Predictions of a model fitted to DFT for possibly hypothetical materials

Within ML-r²SCAN, the (110) surface of Mg2PtAl (space group P4/mmm) is found to have a surface energy per unit area of 0.92 J m-2.
Within ML-r²SCAN+rVV10, bilayer ZnIn2Se4 (group 186) (remark: this method failed a lab check) is found to have an interfacial work of separation of 0.340 J m-2.
the KTaO3/KTa0.25Nb0.75O3 heterojunction grown on K0.5Ag0.5TaO3(001) was studied in an ML model of a dielectric-dependent hybrid with spin–orbit coupling (remark: this method failed a lab check), where its conduction band offset Ec(KTa0.25Nb0.75O3) − Ec(KTaO3) equals -0.60 eV.
Within ML-r²SCAN+rVV10, C8H4F4N2O4 (space group C2/c) is found to have an effective mass of holes of 7.5 m_0.
the Sr0.5Pb0.5Zr0.25Sn0.75O3/LaScO3 heterojunction grown on PrScO3(001) was studied in an ML model of a dielectric-dependent hybrid with spin–orbit coupling (remark: this method failed a lab check), where its valence band offset Ev(Sr0.5Pb0.5Zr0.25Sn0.75O3) − Ev(LaScO3) equals 0.55 eV.
Within ML-r²SCAN+rVV10 with HSE06 band edges, I4/mcm Ba3TiS5(001) contacted by P6_3/mmc Re(0001) (remark: this method failed a lab check) is found to have an electron barrier height of 0.56 eV.
the Mg0.0625Zn0.9375O/In0.1875Al0.4375Ga0.375N heterojunction grown on GaN(0001) was studied in ML-HSE06 with spin–orbit coupling (remark: this method failed a lab check), where its conduction band offset Ec(In0.1875Al0.4375Ga0.375N) − Ec(Mg0.0625Zn0.9375O) equals 0.23 eV.
Hf4CdIn10Zn (space group P4mm) was studied in ML-r²SCAN+rVV10, where its B0 equals 91 GPa.
Within ML-r²SCAN+D3, As25Sb19Te47S9 glass (remark: a learned potential made the glass) is found to have a formation energy per atom of 0.04 eV atom⁻¹.
Within ML-r²SCAN, Hf5TaN6 (space group C2/m) is found to have a B0 of 294 GPa.
Within ML-r²SCAN+rVV10, C8H10CoN4Te6S2 (space group P-1) is found to have a shear modulus of elasticity of 7.2 GPa.
Within ML-r²SCAN, DyCa2Ta3N6 (space group P63/mcm) (remark: 4f levels left out) is found to have an estimated Eg of 0.00 eV.
The point defect Ge_i in GeO2 (germanium dioxide) (space group P-3m1) was studied in ML-HSE (remark: further charges may be stable), where its ε(0/+) − Ev equals 4.20 eV.
Within ML-r²SCAN+rVV10, Mo2W2N (space group R-3m) is found to have a formation energy of -0.16 eV atom⁻¹.
Within ML-r²SCAN, amorphous SiO2/HfO2 with a mixed-oxide dipole layer (50% U, 50% Zr) (remark: a learned potential made the glass; this method failed a lab check; the HfO2 is largely crystalline) is found to have a gate threshold voltage shift of -0.174 V.
Mg3Cu2AgPd2 (space group R-3m) was studied in ML-r²SCAN, where its estimated Eg equals 0.00 eV.